Estimates, from a fitted model

ML-estimated band gap [eV]:
RbVCrO₆ is 1.78
Ca2Sn0.95Pt0.05O4 is 4.53
Rb$_{3}$AlP$_{2}$ is 1.58
K$_{2}$Yb$_{2}$In$_{6}$Se$_{13}$ is 1.54
Pd3MoN4 is 0.80
SrTa$_{4}$V$_{2}$ZnO$_{17}$ is 2.90
In$_{0.36}$TeSn$_{0.64}$ is 0.32
K$_{2}$W$_{3}$As$_{4}$O$_{20}$ is 3.44
PBi(SO4)2 is 3.99
CdBi$_{0.99}$Tm$_{0.01}$BrO$_{2}$ is 2.83
GaBi0.08As0.92 is 0.93
KCaAlF$_{6}$ is 11.33
Tl0.8Cu0.2BSe3 is 1.45
Er$_{4}$Te$_{3}$S$_{4}$ is 1.48
ZnC$_{2}$(ON)$_{2}$ is 4.98
Li$_{0.77}$GaAg$_{0.23}$Se$_{2}$ is 2.53
LuO$_{6}$ is 1.84
Re$_{4}$P$_{6}$Te$_{0.7}$Se$_{2.3}$ is 0.97
S$_{3}$GaBi is 1.83
Na$_{0.14}$K$_{0.86}$AsSe$_{2}$ is 1.91
AgBa$_{2}$GaSe$_{4}$ is 2.04
CdIn4As4O is 0.47
Ba3ErGa3O9 is 4.65
CsNd9Cd4Se18 is 1.91
Ca$_{1.92}$La$_{0.08}$CdTeO$_{6}$ is 3.99
orthorhombic SnB$_{3.9}$Sc$_{0.1}$S$_{7}$ (No. 31) is 2.81
GdBP2O8 is 7.50
Na2GeSO6 is 5.61
K2PtN2 is 1.11
Eu0.4Ca0.6S is 2.34
KNb$_{3}$S$_{1.95}$Br$_{0.05}$O$_{12}$ is 3.39
potassium thiogallate is 3.65